However they are worded, all statements below give machine-learned estimates of the named method's results, not calculations or measurements. Some random noise has been added.

Within ML-HSE06 hybrid DFT, the pairing energy (neutral defects, positive if bound) for the F-Mg pair (F_{i}–Mg_{Ge}) in diamond-cubic germanium (No. 227) comes to 1.54 eV.
The work of separation after relaxation for Pd(111) in contact with ZnO(11-20) across an interface containing 4.6 S atoms per square nanometre (remark: not checked against measurements), according to ML-r2SCAN meta-GGA, is about 0.43 J/m2.
The binding energy E_b (positive if bound) for neutral pair from neutral constituents obtained with ML-HSE06 hybrid DFT for a tantalum–indium defect pair (Ta_i–In_Si) in 4H-SiC is 2.9 eV.
Turning to substitutional Se on the Si site sitting between the ZrIr3 film and the Si(111) surface (remark: an idealized interface), the ML-r2SCAN meta-GGA energy of segregation (dopant at the optimal interface site minus dopant in the semiconductor) amounts to -2.4 eV.
In the case of the Pt(111)/VN(001) stack with a sheet density of 4.3e14 N atoms per cm² between the layers (remark: not checked against measurements), the work of separation from ML-r2SCAN meta-GGA is 1.56 J/m2.
We report the ML-HSE06 hybrid DFT binding energy (positive if they attract) (between neutral defects) for Al on Si's site next to Nb on Ge's site in zinc-blende SiGe (F-43m, an ordered alloy) as 0.43 eV.
Modelling the K(110)/LaB6(111) junction incorporating 6.7e14 Cl atoms per square centimetre (remark: this method has passed no lab check, and failed one on pairs that react) with ML-r²SCAN+rVV10, one finds that the relaxed work of separation (impurity left on the energetically preferred surface) is 0.8 J/m2.
The ML-r2SCAN meta-GGA result for the segregation energy per atom (most stable interface position minus a position inside the semiconductor) of an interface between Y and Si(111) containing an interstitial Cu atom (remark: an idealized interface) is -2.2 eV.
